Machine-learning estimates, not calculations

3C-SiC, interstitial Mg carrying total charge +2 by ML-HSE06 -> diffusion barrier 2.6 eV
GaN (P63mc), zinc hopping via vacancies, wurtzite, on Ga's site, paired with a vacancy of Ga, charge -3 by ML-r2SCAN -> migration energy 2.2 eV
HfO2 (P21/c), interstitially diffusing As, q = +5, monoclinic by surrogate r2SCAN -> migration barrier 2.74 eV
TiN, Nb_N + V_N complex, rock-salt by surrogate r2SCAN -> migration barrier 3.77 eV
CoSi2 (Fm-3m), Hf_Co with a neighbouring V_Co, fluorite-type by ML-r2SCAN -> diffusion barrier 2.69 eV
ZnSe, mobile interstitial Ru in the +3 charge state, zinc-blende by estimated HSE06 -> migration barrier 1.09 eV
zinc-blende BAs, interstitial O atom with charge -2 by estimated r2SCAN -> migration barrier 1.78 eV
TiO2, Be on Ti moving with a neighbouring V_Ti in the -6 charge state, anatase by ML-HSE06 -> migration barrier 1.9 eV
Rh (Fm-3m), fluorine migration by the interstitial mechanism, fcc by ML-r2SCAN -> energy barrier for diffusion (excluding formation) 0.85 eV
ZrO2 (P21/c), Mo interstitial with charge +3, monoclinic by ML-r2SCAN -> migration energy 2.48 eV
C, +2 state of mobile interstitial Pd, diamond-cubic by surrogate r2SCAN -> migration barrier 3.44 eV
GaP (F-43m), -3 state of Y_Ga with a neighbouring V_Ga, zinc-blende by ML-r2SCAN -> migration barrier 2.31 eV
MoS2 (P63/mmc), Sb_i [-1], bulk 2H by ML-predicted r2SCAN -> energy barrier for diffusion (excluding formation) 0.95 eV
zinc-blende ZnS, mobile interstitial Mo, q = +3 by surrogate r2SCAN -> migration energy 1.42 eV
NiSi (Pnma), vacancy-mediated In diffusion, orthorhombic, on Si's site, paired with a vacancy of Si by ML-r2SCAN -> activation energy for migration 2.02 eV
ZrSiO4 (I41/amd), As in interstitial configuration, q = -1, zircon-type by ML-predicted r2SCAN -> migration enthalpy 0.61 eV
YOF (R-3m), Ca migration by the vacancy mechanism, rhombohedral, on Y's site, paired with a vacancy of Y, charge -4 by ML-HSE06 -> long-range migration barrier 2.86 eV
α-Al2O3, interstitially diffusing Fe carrying total charge +1 by ML-predicted HSE06 -> long-range migration barrier 2.67 eV
CaF2 (Fm-3m), substitutional Te on the F sublattice diffusing with a F vacancy carrying total charge 0, fluorite-type by ML-estimated HSE06 -> long-range migration barrier 2.3 eV
tetragonal SrTiO3, interstitially diffusing F carrying total charge -1 by surrogate r2SCAN -> long-range migration barrier 0.97 eV
Cu, Zn(Cu) diffusing via V(Cu), fcc by ML-estimated r2SCAN -> migration barrier 0.82 eV
ZnTe (F-43m), Zr on interstitial sites in the +2 charge state, zinc-blende by estimated r2SCAN -> migration energy 1.51 eV
GeO2 (P42/mnm), interstitial Ba in charge state +2, rutile by surrogate r2SCAN -> activation energy for migration 1.65 eV
AlAs (F-43m), Re migration by the interstitial mechanism, zinc-blende, charge +3 by surrogate r2SCAN -> migration barrier 1.57 eV
Cu2O (Pn-3m), Al migration by the interstitial mechanism, cuprite, charge +3 by estimated r2SCAN -> kinetic barrier to long-range diffusion 0.74 eV
WS2 (P63/mmc), interstitial As atoms in charge state 0, bulk 2H by ML-predicted HSE06 -> migration barrier 0.7 eV
MgO (Fm-3m), P migration by the interstitial mechanism, rock-salt, charge +1 by estimated r2SCAN -> migration barrier 1.31 eV
Mo (Im-3m), B migration by the vacancy mechanism, bcc, on Mo's site, paired with a vacancy of Mo by ML-predicted r2SCAN -> rate-limiting migration barrier 1.39 eV
bixbyite Sc2O3, interstitially diffusing Co carrying total charge +1 by estimated r2SCAN -> kinetic barrier to long-range diffusion 1.34 eV
La2O3, Cd_La-V_La pair with charge -4, hexagonal by estimated HSE06 -> energy barrier for diffusion (excluding formation) 1.42 eV
LiTaO3, interstitial Be atoms carrying total charge +2, rhombohedral by ML-predicted r2SCAN -> energy barrier for diffusion (excluding formation) 1.1 eV
In0.5Ga0.5As, with In and Ga in alternate (001) planes (the real alloy is mostly random), mobile interstitial H with charge -1 by ML-r2SCAN -> migration barrier 0.84 eV